1. trigonal H3BO3 (P32): ML-r²SCAN+rVV10 average electron effective mass 0.6 m₀
2. orthorhombic NaAlN2 (Cmcm): ML-r²SCAN average electron effective mass 0.5 m₀
3. orthorhombic W11TeO36 (Pmmm): ML-r²SCAN average electron effective mass 0.4 m₀
4. orthorhombic Li2NiCl4 (Cmmm): ML-r²SCAN+U average electron effective mass 5 m₀
5. monoclinic Sr3Sb14 (P21/c): ML-r²SCAN average electron effective mass 0.5 m₀
6. triclinic Sn3RhBr2N6F2 (P-1): ML-r²SCAN average electron effective mass 4 m₀
7. monoclinic InRhS3 (P21/m): ML-r²SCAN+rVV10 average electron effective mass 0.9 m₀
8. cubic K2TlSbTe3 (P213): ML-r²SCAN average electron effective mass 1.5 m₀
9. monoclinic C8H20Br4N2Zn (P21/c): ML-r²SCAN+rVV10 average electron effective mass 1.0 m₀
10. triclinic Be3Al4CoAg2F21 (P-1): ML-r²SCAN average electron effective mass 11 m₀
11. KPrMo2O8 (Imm2): ML-r²SCAN average electron effective mass 3 m₀
12. triclinic Y6Ho4Mg3Te2Se16 (P-1): ML-r²SCAN+rVV10 average electron effective mass 0.6 m₀
13. SrAgTaS4 (P21/m): ML-r²SCAN+rVV10 average electron effective mass 1.5 m₀
14. orthorhombic CsZnScTe3 (Cmcm): ML-r²SCAN+rVV10 average electron effective mass 0.8 m₀
15. rhombohedral LiErS2 (R-3m): ML-r²SCAN average electron effective mass 0.5 m₀
16. monoclinic Ba2Cu2PaSe5 (C2/m): ML-r²SCAN+rVV10 average electron effective mass 2.4 m₀
17. LaRhGeO5 (Pbam): ML-r²SCAN average electron effective mass 1.2 m₀
18. monoclinic Y3O4 (P21/c): ML-r²SCAN average electron effective mass 1.1 m₀
19. orthorhombic B4H6CuO5 (Pmn21): ML-r²SCAN+rVV10 average electron effective mass 7 m₀
20. triclinic Y4Ni3GeO12 (P-1): ML-r²SCAN+U average electron effective mass 1.5 m₀
21. ZnSeO4 (P212121): ML-HSE06 with spin-orbit coupling where it matters, over all directions average electron effective mass 0.5 m₀
22. rhombohedral Ca3Ce3PaN8 (R-3m): ML-r²SCAN average electron effective mass 21 m₀
23. CsNaSnSe2S (P-1): ML-r²SCAN+rVV10 average electron effective mass 0.5 m₀
24. orthorhombic MgF2 (Cmce): ML-r²SCAN average electron effective mass 0.5 m₀
25. monoclinic KMgMnAgF6 (Cc): ML-r²SCAN average electron effective mass 0.6 m₀
26. rhombohedral Ag2ReBr6 (R-3): ML-r²SCAN+rVV10 average electron effective mass 2.3 m₀
27. monoclinic KNp3InP6Br10 (C2/m): ML-r²SCAN+rVV10 average electron effective mass 17 m₀
28. triclinic Pb3MnO6 (P-1): ML-r²SCAN+U average electron effective mass 1.2 m₀
29. SrAlSi5O2N7 (Pc): ML-r²SCAN+rVV10 average electron effective mass 0.5 m₀
30. rhombohedral Na4CeBi3S8 (R-3m): ML-r²SCAN average electron effective mass 0.5 m₀
31. trigonal LiReO4 (P3121): ML-r²SCAN average electron effective mass 8 m₀
32. Cs2SnSeS2 (Cmcm): ML-r²SCAN+rVV10 average electron effective mass 0.5 m₀